Rough figures, taken from calculations and perturbed at random.

The entry for Al migration by the vacancy mechanism in Ti (P63/mmc, hcp, on Ti's site, paired with a vacancy of Ti) records the approximate r²SCAN E_bind of the vacancy-impurity complex (attractive if > 0) as 0.01 eV.
Note that the approximate r²SCAN E_bind of the vacancy-impurity complex (attractive if > 0) for Ta migration by the vacancy mechanism in Ag (Fm-3m, fcc, on Ag's site, paired with a vacancy of Ag) (remark: The lowest form has the vacancy as far from the guest as the definition allows, so they may repel, and be kept together only by the definition) is about 0.01 eV.
Here the E_bind of the vacancy-impurity complex (attractive if > 0) for vacancy-mediated palladium diffusion on the molybdenum sublattice in Mo is given by approximate r²SCAN as about 0.52 eV.
We consider vacancy-mediated tungsten diffusion on the niobium sublattice in Nb, for which the approximate r²SCAN E_bind of the vacancy-impurity complex (attractive if > 0) is 0.09 eV.
Approximate r²SCAN puts the E_bind of the vacancy-impurity complex (attractive if > 0) for Sn migration by the vacancy mechanism in Mo (Im-3m, bcc, on Mo's site, paired with a vacancy of Mo) at about 0.69 eV.
Based on approximate r²SCAN, the E_bind of the vacancy-impurity complex (attractive if > 0) for vacancy-mediated vanadium diffusion on the molybdenum sublattice in Mo is estimated at -0.01 eV.
The approximate r²SCAN value of the E_bind of the vacancy-impurity complex (attractive if > 0) for Cu migration by the vacancy mechanism in Ta (Im-3m, bcc, on Ta's site, paired with a vacancy of Ta) is about 0.4 eV.
The short answer is that the approximate r²SCAN E_bind of the vacancy-impurity complex (attractive if > 0) for vacancy-mediated indium diffusion on the niobium sublattice in Nb is about 0.4 eV.
Going by approximate r²SCAN, the E_bind of the vacancy-impurity complex (attractive if > 0) for vacancy-mediated magnesium diffusion on the titanium sublattice in hcp Ti should be about 0.2 eV.
The entry for vacancy-mediated palladium diffusion on the gold sublattice in Au records the approximate r²SCAN E_bind of the vacancy-impurity complex (attractive if > 0) as 0.0 eV.
For a system consisting of vacancy-mediated indium diffusion on the rhodium sublattice in Rh, the approximate r²SCAN E_bind of the vacancy-impurity complex (attractive if > 0) is 0.26 eV.
Note on vacancy-mediated titanium diffusion on the tantalum sublattice in bcc Ta: E_bind of the vacancy-impurity complex (attractive if > 0) with approximate r²SCAN is about 0.21 eV.
The approximate r²SCAN prediction for the E_bind of the vacancy-impurity complex (attractive if > 0) of vacancy-mediated copper diffusion on the tungsten sublattice in W is 0.27 eV.
With the approximate r²SCAN functional, the E_bind of the vacancy-impurity complex (attractive if > 0) for vacancy-mediated germanium diffusion on the ruthenium sublattice in Ru works out to about 0.50 eV.
Approximate r²SCAN predicts the E_bind of the vacancy-impurity complex (attractive if > 0) for vacancy-mediated nickel diffusion on the rhodium sublattice in Rh to be about -0.06 eV.
